C11H14BrNO3 (P2_1, No. 4) by ML-r2SCAN+SOC => magnitude of the valence-band spin splitting 0.55 meV